# ML estimates for materials that may not exist (not first-principles results)

Calculations on CaSr2Po3 (P-3m1) with ML-r2SCAN shifted to the HSE06 gap with spin–orbit coupling yield a refractive index perpendicular to the c axis at 589 nm of 3.13.
Calculations on Bi2Se2S (I4/mmm) with ML-r2SCAN shifted to the HSE06 gap with spin–orbit coupling yield a refractive index perpendicular to the c axis at 589 nm of 4.99.
Calculations on InGeS3 (P-31m) with ML-r2SCAN+rVV10 shifted to the HSE06 gap yield a refractive index perpendicular to the c axis at 589 nm of 2.94.
With ML-r2SCAN+rVV10 shifted to the HSE06 gap, we obtain for TlNdS2 (R-3m) a refractive index perpendicular to the c axis at 589 nm of 2.74.
With ML-r2SCAN shifted to the HSE06 gap, we obtain for calcium metastannate (R-3c) a refractive index perpendicular to the c axis at 589 nm of 1.94.
Calculations on AgTlRuF6 (P312) with ML-r2SCAN shifted to the HSE06 gap yield a refractive index perpendicular to the c axis at 589 nm of 1.77.
With ML-r2SCAN+rVV10 shifted to the HSE06 gap, we obtain for OsInGa2 (P-42_1m) a refractive index perpendicular to the c axis at 589 nm of 4.73.
With ML-r2SCAN shifted to the HSE06 gap, we obtain for Ca2SnSe3 (P-3m1) a refractive index perpendicular to the c axis at 589 nm of 3.12.
With ML-r2SCAN+rVV10 shifted to the HSE06 gap, we obtain for GaAlSb2 (P-4m2) a refractive index perpendicular to the c axis at 589 nm of 4.18.
With ML-r2SCAN shifted to the HSE06 gap, we obtain for CaSnIrO6 (P-31c) a refractive index perpendicular to the c axis at 589 nm of 3.52.
With ML-r2SCAN+rVV10 shifted to the HSE06 gap, we obtain for TlRhCl6 (R-3m) a refractive index perpendicular to the c axis at 589 nm of 2.29.
Calculations on zinc(II) fluoride (P4_2/mnm) with ML-r2SCAN shifted to the HSE06 gap yield a refractive index perpendicular to the c axis at 589 nm of 1.50.
With ML-r2SCAN shifted to the HSE06 gap, we obtain for LiLaCr2O8 (I-4) a refractive index perpendicular to the c axis at 589 nm of 2.34.
With ML-r2SCAN+rVV10 shifted to the HSE06 gap, we obtain for CsSb2 (I4/mmm) a refractive index perpendicular to the c axis at 589 nm of 3.60.
With ML-r2SCAN+rVV10 shifted to the HSE06 gap, we obtain for Cs2RbNaB2Br14 (R-3) a refractive index perpendicular to the c axis at 589 nm of 1.95.
Calculations on TlCsCdSe2 (I-4m2) with ML-r2SCAN+rVV10 shifted to the HSE06 gap yield a refractive index perpendicular to the c axis at 589 nm of 2.83.
Calculations on ScYN2 (R-3m) with ML-r2SCAN shifted to the HSE06 gap yield a refractive index perpendicular to the c axis at 589 nm of 3.39.
With ML-r2SCAN shifted to the HSE06 gap, we obtain for Li2VPN4 (I-4) a refractive index perpendicular to the c axis at 589 nm of 2.60.
With ML-r2SCAN+rVV10 shifted to the HSE06 gap, we obtain for CsRbSeS (P3m1) a refractive index perpendicular to the c axis at 589 nm of 1.79.
With ML-r2SCAN+rVV10 shifted to the HSE06 gap, we obtain for RbCs2Ag3P2 (R-3m) a refractive index perpendicular to the c axis at 589 nm of 3.21.
Calculations on Si6HgGeS8 (R3m) with ML-r2SCAN+rVV10 shifted to the HSE06 gap yield a refractive index perpendicular to the c axis at 589 nm of 2.96.
With ML-r2SCAN shifted to the HSE06 gap, we obtain for AcLaRh2Se2O4 (R3) a refractive index perpendicular to the c axis at 589 nm of 3.61.
With ML-r2SCAN shifted to the HSE06 gap, we obtain for CaLaNpO6 (P-31c) a refractive index perpendicular to the c axis at 589 nm of 2.14.
Calculations on PmInO3 (R3c) with ML-r2SCAN shifted to the HSE06 gap yield a refractive index perpendicular to the c axis at 589 nm of 2.07.
With ML-r2SCAN shifted to the HSE06 gap with spin–orbit coupling, we obtain for Cs2PbP4O12 (I-4) a refractive index perpendicular to the c axis at 589 nm of 1.65.
With ML-r2SCAN+U shifted to the HSE06 gap, we obtain for BiAlO3 (P4mm) a refractive index perpendicular to the c axis at 589 nm of 2.37.
Calculations on Cs4ZnCdSnGe (P-4) with ML-r2SCAN shifted to the HSE06 gap yield a refractive index perpendicular to the c axis at 589 nm of 3.37.
Calculations on Ra3Ti3O6(BO3)2 (P-62m) with ML-r2SCAN shifted to the HSE06 gap yield a refractive index perpendicular to the c axis at 589 nm of 2.12.
Calculations on KBa2Sb3O10 (P4/mmm) with ML-r2SCAN shifted to the HSE06 gap yield a refractive index perpendicular to the c axis at 589 nm of 1.93.
Calculations on Cs3NaAu6Se5 (P31m) with ML-r2SCAN+rVV10 shifted to the HSE06 gap yield a refractive index perpendicular to the c axis at 589 nm of 2.48.
Calculations on Li2HfTeO6 (R3) with ML-r2SCAN shifted to the HSE06 gap yield a refractive index perpendicular to the c axis at 589 nm of 1.92.
Calculations on AcSF (P4/nmm) with ML-r2SCAN shifted to the HSE06 gap yield a refractive index perpendicular to the c axis at 589 nm of 2.24.